Rough figures, taken from calculations and perturbed at random.

The approximate r²SCAN bulk-to-interface segregation energy ΔE_seg (Al₀.₂₅Ga₀.₇₅N bulk reference) for substitutional Te on the N site at the Al₀.₂₅Ga₀.₇₅N/GaN(0001) interface (incorporated dose: 2.85x10^14 at/cm2) is -0.33 eV.
Estimated binding energy of the complex for neutral defects (positive = bound) for the antimony-indium pair (Sb_Ge–In_Ge) in diamond-cubic Ge (Fd-3m, no. 227) (approximate HSE06): 0.78 eV.
The binding energy of the complex for EF at the CBM (positive = bound) obtained with approximate HSE06 for N on C's site next to a vacancy of C in C (Fd-3m) is about 3.34 eV.
Within the approximate HSE06 approximation, the energy of the Ga-site substitutional defect in the first atomic layer on the GaAs side, relative to the primary interface site for Al- or Ga-site Si at the Al₀.₂₅Ga₀.₇₅As-on-GaAs(001) interface (incorporated dose: 1.56x10^14 at/cm2) takes the value 0.02 eV.
According to approximate HSE06, the barrier to long-range migration in three dimensions for Mn migration by the interstitial mechanism in GaP (F-43m, zinc-blende, charge 0, unpaired electrons: 3) equals about 1.2 eV.
The approximate r²SCAN data give the lowest total energy found for defects 4.37 Å apart minus that of the nearest pair in the -2 charge state for the zinc-carbon pair (Zn_Al–C_N) in w-AlN as -0.12 eV.
